Estimates for ideal, clean interfaces

## film of Al(100) on Sr3BiN(100)
ML-predicted r²SCAN+rVV10 results
remark: this method failed a lab check: work of separation
work of separation (WoS): 1.34 J m⁻²

## film of Ta(110) on La2TiO5(100)
ML-predicted r²SCAN+rVV10 results
remark: this method failed a lab check: work of separation
work of separation (WoS): 2.02 J m⁻²

## film of TaB2(0001) on CuAu3(111)
ML-predicted r²SCAN+rVV10 results
work of separation (WoS): 3.89 J m⁻²

## film of TaB2(10-11) on Tm(0001)
ML-predicted r²SCAN+rVV10 results
work of separation (WoS): 3.57 J m⁻²